Q: What does ML-DFT-r2SCAN give for 4H-SiC(000-1) with a ScSb overlayer?
A: The γ_int is 1.66 J/m^2.

Task: estimate the ML-DFT-HSE06 result for O5Te4S [R3m].
Answer: estimated bandgap energy 1.15 eV

Task: estimate the ML model of the study of a defect (r2SCAN+rVV10, against HSE06's band edges, with one trapped carrier's self-interaction removed) result for Al replacing Sn (Al_Sn) in Rb4S4Sn [P-43n, #218] (remark: further charges may be stable).
Answer: formation energy of the defect with the Fermi level at mid-gap, under growth conditions that favour it 0.12 eV

Task: estimate the ML-HSE06 with spin–orbit coupling result for Si0.46875Ge0.5Sn0.03125/Si0.96875Sn0.03125 on Si0.5Ge0.5(001) (remark: this method failed a lab check).
Answer: conduction band lineup (Si0.96875Sn0.03125 measured from Si0.46875Ge0.5Sn0.03125) -0.41 eV

Task: estimate the ML-HSE06 with spin–orbit coupling result for the AlSb/InAs0.4375P0.5625 interface, pseudomorphic on InAs(110) (remark: this method failed a lab check).
Answer: conduction band lineup (InAs0.4375P0.5625 measured from AlSb) -1.16 eV

Q: What does ML-DFT-r2SCAN give for the AgF5Zr(110) surface [C2/c, #15] (from the bulk band edges)?
A: The ionization energy is 7.26 eV.

Task: estimate the ML-r2SCAN+rVV10 with HSE06 band edges result for the AlInP2(100) [P-4m2] [zincblende (110)]/CuAlS2(101) [I-42d] heterointerface, coincidence cell 3.
Answer: valence band lineup (AlInP2 measured from CuAlS2) 0.28 eV

Task: estimate the ML-DFT-r2SCAN result for the Co8Ir7V8YZn8(010) surface [Cm, #8].
Answer: vacuum work function 4.34 eV

Task: estimate the ML-DFT-r2SCAN result for Cu2GaO4Y [P-3m1, #164].
Answer: ε_∞ 5.09

Task: estimate the ML-DFT-r2SCAN result for K2Nb21Sb6Si21 [Pm, #6].
Answer: estimated bandgap energy 0.00 eV

Q: What does ML-DFT-r2SCAN give for Cs/Sr site exchange in As4CsSr4Y [P2/m, #10] (charge: 0)?
A: The total energy change on exchanging the positions of two nearby atoms is 0.94 eV.

Q: What does ML-DFT-r2SCAN give for GePSc4Se2 [P2/m, #10]?
A: The formation energy is -1.64 eV atom⁻¹.

Task: estimate the ML-DFT-r2SCAN result for Sr3Zn3Al [C2/m].
Answer: plasma frequency 2.84 eV

Q: What does ML-DFT-r2SCAN give for the (010) surface of AgBi2TaO4(ZrO3)2 [P-1]?
A: The γ_surf is 0.74 J/m^2.

Q: What does ML-r2SCAN+rVV10 give for PdP2O6(210) [Pmna] covered by Cu(100) [Fm-3m] (remark: this method failed a lab check)?
A: The work of separation is 1.48 J/m^2.

Task: estimate the ML-DFT-r2SCAN result for CuPdSc6 [I4/mmm, #139].
Answer: shear modulus 36.1 GPa